Ni$_{2}$MoO$_{5}$ in No. 2, neutral O monovacancy, O-rich limit / ML-r²SCAN+U / defect formation energy: 3.84 eV
crystalline IrZn on amorphous Al2O3 with 4.5 O/nm² between them / ML-DFT-r2SCAN (remark: a learned potential made the glass; this method failed a lab check) / effective work function: 5.40 eV
a-ZrO$_{2}$–largely disordered YN interface, with 2 interfacial O atoms per nm² / ML-DFT-r2SCAN (remark: a learned potential made the glass) / unrelaxed work of separation: 4.05 J/m²
Ba2Pd4Sb3P in P-4m2 / ML-DFT-r2SCAN / energy of formation: -0.83 eV per atom
InAl7N8 in Cm, Y on In's site / ML-r²SCAN with HSE06 band edges (remark: further charges may be stable) / transition level above valence band (+1/0): 0.47 eV
InZrNiCu in F-43m / ML-DFT-r2SCAN / shear modulus: 57 GPa
BaSi4O9 in P321, As on Si's site, in the growth that favours it most / ML-r²SCAN with HSE06 band edges (remark: further charges may be stable) / formation energy with Fermi level in mid gap: 1.17 eV
Rb$_{2}$Cu$_{3}$PdNO$_{8}$ in No. 1 / ML-r²SCAN+U / shear modulus: 12.7 GPa
cubic AlP(110) covered by rhombohedral KLaTe$_{2}$(10-14) / ML-r²SCAN+rVV10 (remark: this method failed a lab check) / work of separation: 0.47 J/m²
Sb(0001)/Ni$_{2}$Si(101) interface / ML-r²SCAN+rVV10 (remark: this method failed a lab check) / work of separation: 1.44 J/m²
1L-phosphorene/Tl(0001) interface / ML-r²SCAN+rVV10 / unrelaxed work of separation: 0.54 J/m²
ScBrO3 in R3m / ML-DFT-r2SCAN / electronic permittivity: 3.67
La$_{8}$YSc$_{7}$O$_{24}$ in No. 22 / ML-DFT-r2SCAN / hole mass: 2.61 m_e
film of cubic V$_{3}$Si(100) on tetragonal BaZrN$_{2}$(001) / ML-r²SCAN+rVV10 with HSE06 band edges (remark: this method failed a lab check) / electron barrier: 0.03 eV
tetragonal WB(001) covered by cubic TiN(100) / ML-r²SCAN+rVV10 (remark: this method failed a lab check) / work of separation: 3.27 J/m²
LiErCl4 in P21/c / ML-r²SCAN+rVV10 / shear modulus: 12.4 GPa